# Values estimated by a neural network for known or invented materials

When the (11-22) surface of Sr8AuP5 (P63/mcm) (from the bulk band edges) is calculated with ML-HSE06, the ionization potential is 3.20 eV. We ran ML-r2SCAN on orthorhombic Sr4In3Ge3Bi2Pt8 (Fdd2, No. 43) and found that its B0 is 88 GPa. When InAs(001) covered by YZn12 is calculated with ML-r2SCAN with HSE06 band edges (remark: this method failed a lab check), the Schottky barrier height for electrons is -0.49 eV. We ran ML-r2SCAN on amorphous Fe52Sr26Ge12N10 (remark: a learned potential made the glass; the modulus is about 15% above a fully relaxed glass's) and found that its modulus of elasticity in tension is 52.8 GPa. When monoclinic Sr6Ca2Eu4P9 (C2/m, No. 12) is calculated with ML-r2SCAN+rVV10 (remark: without LO-TO splitting), the highest-frequency Γ mode without LO–TO splitting is 300 cm⁻¹. When In migration by the interstitial mechanism in Ag2In2Bi (P4/mbm) (path: the easiest) is calculated with ML-r2SCAN on a learned potential's paths, the migration barrier is 0.12 eV. We ran ML-r2SCAN+rVV10 on the (1-12) surface of RaSrScBiO6 (P-1) and found that its ionization potential is 5.36 eV. When the rock salt-structured BaO(001)/Rh(111) interface is calculated with ML-r2SCAN+rVV10 (remark: this method failed a lab check), the W_sep is 1.07 J/m2. When Cs2SiSb2 (Ibam) is calculated with ML-HSE06, the ε∞ is 6.03. When the (111) surface of Nb14WGe (Cmmm) is calculated with ML-r2SCAN, the workfunction is 3.90 eV. We ran ML-r2SCAN+U on monoclinic Cs2TlCoO4 (P21/m, No. 11) and found that its mh is 7.3 m_e. We ran ML-r2SCAN on trigonal ScZn2F7 (P-31m, No. 162) and found that its mh is 4.0 m_e.